Rough figures, taken from calculations and perturbed at random

| compound | symmetry | case | method | remark | (+1/0) CTL above the VBM [eV] |
|---|---|---|---|---|---|
| monoclinic HfO2 | No. 14 | Sr(Hf)–Sr(Hf) complex | approximate HSE | the host may rearrange around Sr_Hf–Sr_Hf(+1); a lower state of Sr_Hf–Sr_Hf(+1) may be missing; the host may rearrange around Sr_Hf–Sr_Hf(0) | 0.35 |